{"formula": "orthorhombic Y2CaP2S", "sg": "Aea2", "xc": "ML-DFT-r2SCAN", "elastic stiffness constant C44 [GPa]": 45.4}
{"formula": "AgAlSnSe4", "sg": "Imma", "xc": "ML-r2SCAN+rVV10", "elastic stiffness constant C44 [GPa]": 36.8}
{"formula": "rhombohedral Sc2Pt2Al3V", "sg": "R3m", "xc": "ML-DFT-r2SCAN", "elastic stiffness constant C44 [GPa]": 70.9}
{"formula": "triclinic Ba4GeN4", "sg": "P-1", "xc": "ML-DFT-r2SCAN", "elastic stiffness constant C44 [GPa]": 18.8}
{"formula": "CuV2(PO4)3", "sg": "R-3c", "xc": "ML-DFT-r2SCAN", "elastic stiffness constant C44 [GPa]": 51.9}
{"formula": "monoclinic VCoPt3", "sg": "C2/c", "xc": "ML-DFT-r2SCAN", "elastic stiffness constant C44 [GPa]": 118.4}
{"formula": "tetragonal K2Y2Bi2S", "sg": "I4/mmm", "xc": "ML-r2SCAN+rVV10", "elastic stiffness constant C44 [GPa]": 6.8}
{"formula": "monoclinic CaFe2(SO3)4", "sg": "P2/m", "xc": "ML-r2SCAN+U", "elastic stiffness constant C44 [GPa]": 35.0}
{"formula": "Zr6CoAl2", "sg": "P-62m", "xc": "ML-DFT-r2SCAN", "elastic stiffness constant C44 [GPa]": 59.8}
{"formula": "orthorhombic Ca2In3Pt2Au", "sg": "Cmmm", "xc": "ML-DFT-r2SCAN", "elastic stiffness constant C44 [GPa]": 33.7}
{"formula": "Y6ZnO3S2", "sg": "C2/m", "xc": "ML-r2SCAN+rVV10", "elastic stiffness constant C44 [GPa]": 69.1}
{"formula": "hexagonal CaInSi", "sg": "P63/mmc", "xc": "ML-DFT-r2SCAN", "elastic stiffness constant C44 [GPa]": 27.2}
{"formula": "monoclinic LaScV2Ga4Co4Rh4", "sg": "Cm", "xc": "ML-DFT-r2SCAN", "elastic stiffness constant C44 [GPa]": 64.1}
{"formula": "rhombohedral Sc4NiPdCu2", "sg": "R-3m", "xc": "ML-DFT-r2SCAN", "elastic stiffness constant C44 [GPa]": 39.1}
{"formula": "triclinic BaZnP2O7 (barium zinc pyrophosphate)", "sg": "P-1", "xc": "ML-r2SCAN+U", "elastic stiffness constant C44 [GPa]": 32.3}
{"formula": "triclinic Co2As2O5", "sg": "P-1", "xc": "ML-r2SCAN+U", "elastic stiffness constant C44 [GPa]": 28.2}
{"formula": "hexagonal LaPd2Al3", "sg": "P6/mmm", "xc": "ML-DFT-r2SCAN", "elastic stiffness constant C44 [GPa]": 63.1}
{"formula": "BaAl2C2", "sg": "P4/mbm", "xc": "ML-DFT-r2SCAN", "elastic stiffness constant C44 [GPa]": 63.2}
{"formula": "cubic ordered Ge1.5Si0.5Ga", "sg": "Fd-3m", "xc": "ML-DFT-r2SCAN", "elastic stiffness constant C44 [GPa]": 51.2}
{"formula": "orthorhombic Ga6PtAg5", "sg": "Immm", "xc": "ML-DFT-r2SCAN", "elastic stiffness constant C44 [GPa]": 26.8}
{"formula": "orthorhombic SrYAgTe2S", "sg": "Cmcm", "xc": "ML-r2SCAN+rVV10", "elastic stiffness constant C44 [GPa]": 25.5}
{"formula": "triclinic Y2TiNb3BiPd2O18", "sg": "P-1", "xc": "ML-r2SCAN+U", "elastic stiffness constant C44 [GPa]": 80.7}
{"formula": "monoclinic Ni3Ge(PO4)4", "sg": "Pm", "xc": "ML-r2SCAN+U", "elastic stiffness constant C44 [GPa]": 60.0}
{"formula": "tetragonal TiNb2Zn", "sg": "I4/mmm", "xc": "ML-DFT-r2SCAN", "elastic stiffness constant C44 [GPa]": 59.3}